Machine-learning estimates, not calculations

Q: What does ML-r2SCAN+rVV10 give for orthorhombic BaCl$_{2}$(100) grown on cubic ZnTe(110)?
A: The work of separation is 0.36 J/m².

Task: estimate the ML-r2SCAN+rVV10 result for In(101)/BaSO$_{4}$(100) (baryte type) (remark: this method failed a lab check: a work of adhesion's change between two substrates).
Answer: work of separation 0.4 J/m²

Q: What does ML-r2SCAN+rVV10 give for tetragonal Pa(101) grown on hexagonal AgAlO$_{2}$(11$\bar{2}$0) (remark: this method failed a lab check: work of separation)?
A: The work of separation is 3.6 J/m².

Task: estimate the ML-r2SCAN+rVV10 result for hexagonal BaAg$_{5}$(11$\bar{2}$1) grown on cubic ScS(100).
Answer: work of separation 0.88 J/m²

Q: What does ML-r2SCAN+rVV10 give for F-43m InAs(110) on F-43m GaN(100)?
A: The work of separation is 2.14 J/m².

Task: estimate the ML-r2SCAN+rVV10 result for monoclinic Pt$_{5}$Se$_{4}$(001) grown on tetragonal NbPd$_{3}$(001).
Answer: work of separation 2.7 J/m²

Q: What does ML-r2SCAN+rVV10 give for Li(110)/Li$_{2}$SiO$_{3}$(100) (lithium metasilicate type) (remark: this method failed a lab check: a work of adhesion's change between two substrates)?
A: The work of separation is 0.69 J/m².

Task: estimate the ML-r2SCAN+rVV10 result for cubic Mo(111) grown on cubic Nb$_{3}$Sn(100).
Answer: work of separation 4.77 J/m²

Q: What does ML-r2SCAN+rVV10 give for monoclinic GdTaO$_{4}$(001) grown on cubic Ge(110)?
A: The work of separation is 0.88 J/m².

Q: What does ML-r2SCAN+rVV10 give for Fd-3m LuIr2(100) on Pnma CaSnO3(100) (remark: this method failed a lab check: work of separation)?
A: The work of separation is 2.53 J/m².

Task: estimate the ML-r2SCAN+rVV10 result for P63/mmc Be(10-10) on P4/mbm Hf3Si2(100).
Answer: work of separation 3.69 J/m²

Q: What does ML-r2SCAN+rVV10 give for P63/mmc MgMoN2(0001) on P21/c SrBiO3(011)?
A: The work of separation is 3.4 J/m².

Q: What does ML-r2SCAN+rVV10 give for cubic NdCd(110) grown on cubic Ti$_{3}$InN(100)?
A: The work of separation is 2.27 J/m².

Q: What does ML-r2SCAN+rVV10 give for C2/m TiO(20-1) on Pm-3m MgAg(100)?
A: The work of separation is 1.63 J/m².

Task: estimate the ML-r2SCAN+rVV10 result for cubic YPt$_{3}$(100) grown on orthorhombic NbB(111).
Answer: work of separation 4.76 J/m²

Task: estimate the ML-r2SCAN+rVV10 result for Al(001)/Mg-terminated MgB$_{2}$(0001) (aluminium diboride type) (remark: this method has passed no lab check, and failed one on pairs that react).
Answer: work of separation 2.02 J/m²

Q: What does ML-r2SCAN+rVV10 give for cubic PrHg(111) grown on cubic HfN(100)?
A: The work of separation is 1.64 J/m².

Q: What does ML-r2SCAN+rVV10 give for Fm-3m TaN(100) on Pa-3 RuSe2(100) (remark: this method failed a lab check: work of separation)?
A: The work of separation is 2.06 J/m².

Q: What does ML-r2SCAN+rVV10 give for tetragonal FePt(100) grown on cubic NbRh$_{3}$(111)?
A: The work of separation is 4.22 J/m².

Task: estimate the ML-r2SCAN+rVV10 result for Pm-3m YMg(110) on Im-3m Ta(100).
Answer: work of separation 2.7 J/m²

Q: What does ML-r2SCAN+rVV10 give for orthorhombic IrSi(010) grown on hexagonal La(0001)?
A: The work of separation is 3.62 J/m².

Task: estimate the ML-r2SCAN+rVV10 result for tetragonal YB$_{4}$(100) grown on orthorhombic Ag$_{2}$BaSnS$_{4}$(010) (remark: this method failed a lab check: work of separation).
Answer: work of separation 2.1 J/m²

Task: estimate the ML-r2SCAN+rVV10 result for I4/mmm WSi2(101) on Pm-3m PrCd(100).
Answer: work of separation 3.06 J/m²

Task: estimate the ML-r2SCAN+rVV10 result for Pm-3m Pd3Sn(111) on Pm-3m CsCl(110) (remark: this method failed a lab check: work of separation).
Answer: work of separation 0.52 J/m²

Task: estimate the ML-r2SCAN+rVV10 result for tetragonal Zr$_{9}$S$_{2}$(001) grown on cubic BaZrO$_{3}$(100) (remark: this method failed a lab check: work of separation).
Answer: work of separation 2.09 J/m²

Task: estimate the ML-r2SCAN+rVV10 result for P63/m Nb3Se4(10-10) on P-3m1 HfSe2(0001) (remark: this method failed a lab check: work of separation).
Answer: work of separation 0.85 J/m²

Q: What does ML-r2SCAN+rVV10 give for cubic NbO(100) grown on cubic HoMg(100)?
A: The work of separation is 2.86 J/m².

Task: estimate the ML-r2SCAN+rVV10 result for cubic ScAl$_{3}$(100) grown on hexagonal LaGa$_{2}$(10$\bar{1}$2).
Answer: work of separation 1.92 J/m²

Q: What does ML-r2SCAN+rVV10 give for cubic NaF(100) grown on tetragonal Cu$_{2}$HgSiTe$_{4}$(001)?
A: The work of separation is 0.3 J/m².

Task: estimate the ML-r2SCAN+rVV10 result for orthorhombic CoGe$_{2}$(110) grown on orthorhombic SrN$_{6}$(001) (remark: this method failed a lab check: work of separation).
Answer: work of separation 0.72 J/m²

Task: estimate the ML-r2SCAN+rVV10 result for rhombohedral MoB$_{2}$(10$\bar{1}$4) grown on cubic TiN(100).
Answer: work of separation 2.41 J/m²

Task: estimate the ML-r2SCAN+rVV10 result for Fm-3m Cu(110) on Cmcm TaB(111).
Answer: work of separation 3.64 J/m²